Machine-learning estimates, not calculations

litharge-type SnO, As_i^+1 by surrogate HSE06 → rate-limiting migration barrier 0.89 eV
Al2O3 (R-3c), Mo migration by the interstitial mechanism, corundum, charge +4 by ML-predicted r2SCAN → migration barrier 3.79 eV
WC-type TaN, B_Ta–V_Ta complex by ML-estimated r2SCAN → migration enthalpy 3.25 eV
CaF2 (Fm-3m), S migration by the interstitial mechanism, fluorite-type, charge -2 by ML-estimated r2SCAN → migration energy 1.12 eV